Estimated by a model fitted to DFT

Formula	Theory	Remark	Work of interfacial separation [J m⁻²]
LaCuO$_{3}$(11$\bar{2}$0)/BP(110)	surrogate r²SCAN+rVV10	this method failed a lab check: work of separation	2.97
V$_{3}$B$_{4}$(001)/HgIn(10$\bar{1}$4)	surrogate r²SCAN+rVV10	-	2.7